We used a machine-learned model to estimate what the named method would give for every value below; these are not calculations or measurements. Some random noise has been added.

According to ML-HSE06, the pair binding energy for the nearest-neighbour pair of the Mo interstitial and the S_O substitutional defect in tetragonal SrTiO3 (remark: all defects neutral) equals 0.7 eV.
For one Li atom in an interstitial position paired with the Ru-on-Zn substitution at nearest-neighbour distance in zinc-blende ZnTe, the binding energy (separated minus paired, all defects neutral) expected from ML-HSE06 is about 0.67 eV.
Going by ML-HSE06, the pair binding energy (energy of the isolated neutral defects minus that of the neutral pair) for Ni at an interstitial site as a nearest neighbour of the Cu_i defect in In2O3 should be 0.4 eV.
For the Co_Si substitutional defect and W at an interstitial site in adjacent positions in the ZrSiO4 (I41/amd) lattice, the neutral-pair binding energy (positive when the pair is more stable than its separate neutral parts) expected from ML-HSE06 is 7.0 eV.
According to ML-HSE06, the defect-defect binding energy for W occupying one Al site and one Sc atom in an interstitial position in adjacent positions in the θ-Al2O3 lattice (remark: all defects neutral) equals about 0.51 eV.
ML-HSE06 predicts the pair binding energy (energy of the isolated neutral defects minus that of the neutral pair) for an adsorbed Co atom adjacent to a vacant Te site in monolayer MoTe2 to be 0.8 eV.
The entry for the nearest-neighbour configuration of the Ti interstitial and an interstitial Nb atom in θ-Al2O3 records the ML-HSE06 association energy (energy released on pairing, with all species neutral) as 2.5 eV.
The ML-HSE06 data give the pairwise binding energy for the nearest-neighbour configuration of Be on the Al sublattice and the Au interstitial in AlN (P63mc) (remark: all defects neutral) as 3.0 eV.
For B occupying one Mo site and an added B atom on top of the layer in adjacent positions in the monolayer MoSe2 lattice, we find the ML-HSE06 binding energy (neutral pair relative to its separate neutral parts, positive if bound) to be 4.3 eV.
Within ML-HSE06, the defect-defect binding energy for P on the O sublattice next to a vacancy left by a missing Sr atom in SrTiO3 (remark: all defects neutral) comes to about 2.61 eV.
Modelling the nearest-neighbour configuration of Au occupying one Ti site and Pd substituting for Ti in rutile TiO2 (remark: all defects neutral) with ML-HSE06, one finds that the defect-pair binding energy is about 0.5 eV.
